Predictions of a model fitted to DFT for materials that may not exist (not first-principles results).

ML-DFT-r2SCAN run on RhSb on amorphous HfO2 with 2 O/nm² between them (remark: a learned potential made the glass; this method failed a lab check) finished: effective work function = 5.17 eV
ML-DFT-r2SCAN run on CaCd electrode on a-SiO2 (remark: a learned potential made the glass; this method failed a lab check) finished: effective work function = 3.05 eV
ML-DFT-r2SCAN run on NbPt electrode on a-ZrO2, interfacial oxygen 7 nm⁻² (remark: a learned potential made the glass; this method failed a lab check) finished: effective work function = 4.48 eV
ML-DFT-r2SCAN run on largely disordered Cd on amorphous HfO2 with 4.5 O/nm² between them (remark: a learned potential made the glass; this method failed a lab check) finished: effective work function = 4.91 eV
ML-DFT-r2SCAN run on SnNb electrode on a-HfSiO4 (remark: a learned potential made the glass; this method failed a lab check) finished: effective work function = 4.63 eV
ML-DFT-r2SCAN run on crystalline Mn3WC4 electrode on a-HfO2, interfacial oxygen 2 nm⁻² (remark: a learned potential made the glass; this method failed a lab check) finished: effective work function = 4.96 eV
ML-DFT-r2SCAN run on AlSi3 on amorphous ZrO2 (remark: a learned potential made the glass; this method failed a lab check) finished: effective work function = 3.67 eV
ML-DFT-r2SCAN run on CuZr electrode on a-HfO2 (remark: a learned potential made the glass; this method failed a lab check) finished: effective work function = 3.56 eV
ML-DFT-r2SCAN run on crystalline Zr3NbC4 electrode on a-HfO2, interfacial oxygen 7 nm⁻² (remark: a learned potential made the glass; this method failed a lab check) finished: effective work function = 3.75 eV
ML-DFT-r2SCAN run on crystalline Nb3Pt electrode on a-HfSiO4 (remark: a learned potential made the glass; this method failed a lab check) finished: effective work function = 4.21 eV
ML-DFT-r2SCAN run on crystalline TiIrN2 electrode on a-HfO2 (remark: a learned potential made the glass; this method failed a lab check) finished: effective work function = 4.13 eV
ML-DFT-r2SCAN run on crystalline PtW on amorphous ZrO2 (remark: a learned potential made the glass; this method failed a lab check) finished: effective work function = 4.39 eV
ML-DFT-r2SCAN run on largely disordered Hf3Ru electrode on a-SiO2 (remark: a learned potential made the glass; this method failed a lab check) finished: effective work function = 3.64 eV
ML-DFT-r2SCAN run on CaPt electrode on a-SiO2 (remark: a learned potential made the glass; this method failed a lab check) finished: effective work function = 3.05 eV
ML-DFT-r2SCAN run on Mg3Sn electrode on a-ZrO2 (remark: a learned potential made the glass; this method failed a lab check) finished: effective work function = 3.48 eV
ML-DFT-r2SCAN run on Lu3Ga electrode on a-ZrO2 (remark: a learned potential made the glass; this method failed a lab check) finished: effective work function = 3.58 eV
ML-DFT-r2SCAN run on HfPd electrode on a-HfO2 (remark: a learned potential made the glass; this method failed a lab check) finished: effective work function = 3.59 eV
ML-DFT-r2SCAN run on W3Ni electrode on a-Al2O3, interfacial oxygen 2 nm⁻² (remark: a learned potential made the glass; this method failed a lab check) finished: effective work function = 4.31 eV
ML-DFT-r2SCAN run on InPt on amorphous Al2O3 (remark: a learned potential made the glass; this method failed a lab check) finished: effective work function = 4.26 eV
ML-DFT-r2SCAN run on crystalline NbPt electrode on a-Al2O3 (remark: a learned potential made the glass; this method failed a lab check) finished: effective work function = 4.52 eV
ML-DFT-r2SCAN run on Mg3W on amorphous ZrO2 (remark: a learned potential made the glass; this method failed a lab check) finished: effective work function = 3.54 eV
ML-DFT-r2SCAN run on crystalline ReTiC2 electrode on a-HfO2 (remark: a learned potential made the glass; this method failed a lab check) finished: effective work function = 4.31 eV
ML-DFT-r2SCAN run on CaRu electrode on a-HfO2 (remark: a learned potential made the glass; this method failed a lab check) finished: effective work function = 3.30 eV
ML-DFT-r2SCAN run on crystalline Nb3Mo electrode on a-ZrO2 (remark: a learned potential made the glass; this method failed a lab check) finished: effective work function = 3.72 eV